Estimates, from a fitted model

For each compound: ML-estimated energy of formation [eV/atom]; ML-estimated bulk modulus [GPa]
SmGaO3, -3.09 185
Gd2SiO5 [P-1, triclinic], -3.66 123
Ti3Si, -0.52 127
CeN3, -0.68 88
SrMg3B2W3O16, -2.67 104
TmAl13, -0.15 78
Gd3Ru11, -0.10 190
RbSiSe3, -0.93 14.8